Hf4TiCo4O18 (C2/m)
functional: ML-r2SCAN+U+rVV10
E(VB) − E(VB−1) in the spin channel of the valence-band maximum: 0.033 eV

TiNa2UCl8 (P2/m)
functional: ML-r2SCAN+rVV10
E(VB) − E(VB−1) in the spin channel of the valence-band maximum: 0.135 eV

EuLa2F8 (Cm)
functional: ML-r2SCAN meta-GGA
E(VB) − E(VB−1) in the spin channel of the valence-band maximum: 0.007 eV

AlNiO4 (C2/c)
functional: ML-r2SCAN+U
E(VB) − E(VB−1) in the spin channel of the valence-band maximum: 0.022 eV

Mn2OCl2 (P-3m1)
functional: ML-r2SCAN+rVV10
E(VB) − E(VB−1) in the spin channel of the valence-band maximum: 0.015 eV

Ca2CoNb2O8 (P-1)
functional: ML-r2SCAN+U
E(VB) − E(VB−1) in the spin channel of the valence-band maximum: 0.044 eV

EuGaMoSClO7 (P4/nmm)
functional: ML-r2SCAN+U
E(VB) − E(VB−1) in the spin channel of the valence-band maximum: 0.003 eV

SrFe2I8 (C2/m)
functional: ML-r2SCAN+U+rVV10
E(VB) − E(VB−1) in the spin channel of the valence-band maximum: 0.011 eV

Ge14H28CuN2O12Se2 (P-1)
functional: ML-r2SCAN+rVV10
E(VB) − E(VB−1) in the spin channel of the valence-band maximum: 0.334 eV

HgMgCr4Se8 (F-43m)
functional: ML-r2SCAN meta-GGA
E(VB) − E(VB−1) in the spin channel of the valence-band maximum: 0.000 eV

In2PuBr4F2 (C2/m)
functional: ML-r2SCAN+rVV10
E(VB) − E(VB−1) in the spin channel of the valence-band maximum: 0.175 eV

KZnNiClO6 (P312)
functional: ML-r2SCAN+U
E(VB) − E(VB−1) in the spin channel of the valence-band maximum: 0.008 eV

Ba6PbPu2O12Cl2 (P-3m1)
functional: ML-r2SCAN meta-GGA
E(VB) − E(VB−1) in the spin channel of the valence-band maximum: 0.027 eV

CdV3O8 (P1)
functional: ML-r2SCAN+U
E(VB) − E(VB−1) in the spin channel of the valence-band maximum: 0.570 eV

Sr6Co5O15 (R32)
functional: ML-r2SCAN+U
E(VB) − E(VB−1) in the spin channel of the valence-band maximum: 0.006 eV

C34H26Co2N8O10 (P-1)
functional: ML-r2SCAN+rVV10
E(VB) − E(VB−1) in the spin channel of the valence-band maximum: 0.044 eV